Neither calculated nor measured, every value below is a machine-learned model's estimate of what the named method would find. Some random noise has been added.

Within ML-r2SCAN, the segregation energy for the N_i defect in the interfacial region of Pt/Ge(111) (remark: an idealized interface) comes to -1.6 eV.
ML-r2SCAN | a single S atom replacing Si placed at the ScRu-on-Si(111) interface (remark: an idealized interface) | best-site segregation energy (interface minus semiconductor interior) | -2.6 eV
If ML-r2SCAN is used for the Al interstitial placed at the ZrSi2 (C49)-on-SiGe(001) interface (remark: an idealized interface), the resulting segregation energy (dopant energy at the best interface site minus that inside the semiconductor) is -1.8 eV.
Checked the ML-r2SCAN interface segregation energy (lowest-energy interface site minus semiconductor bulk site) for an interface between EuSi2 and SiGe(001) containing one Co atom in an interstitial position (remark: an idealized interface) and got -2.3 eV.
For the association energy (energy released on pairing, with all species neutral) for an adsorbed N atom paired with the C_S substitutional defect at nearest-neighbour distance in monolayer MoS2, the ML-HSE06 value is about 3.1 eV.
With ML-r2SCAN, the segregation energy (dopant energy at the best interface site minus that inside the semiconductor) for Pt at an interstitial site where Na meets Si(110) (remark: an idealized interface) is about -1.8 eV.
[ML-r2SCAN] The best-site segregation energy (interface minus semiconductor interior) for an interstitial Cr atom at the junction of TiSe and Si(001) (remark: an idealized interface) is about -0.9 eV.
The value we adopt for the ML-HSE06 binding energy (cost of moving the two defects far apart, all species neutral) of Sb on the P sublattice immediately neighbouring one Na atom in an interstitial position in zinc-blende InP is 0.0 eV.
The ML-HSE06 prediction for the neutral-state binding energy of the 1NN complex of Sc substituting for Hf with an extra Au atom between lattice sites in HfZrO4 is 1.8 eV.
Next is TiN(001) on MoSi2(001) (molybdenum disilicide structure) with C at an areal density of 12.2 nm^-2 trapped beneath the film (remark: not checked against measurements), where ML-r2SCAN puts the work of separation at about 0.1 J/m2.
In the ML-r2SCAN description of substitutional Si at an interface site in the W (bcc)/Ge(001) stack (remark: an idealized interface), the interfacial segregation energy is about -0.9 eV.
For reference, the ML-r2SCAN interfacial dopant segregation energy for substitutional S at the Pt3In/Si(001) interface (remark: an idealized interface) is -2.07 eV.
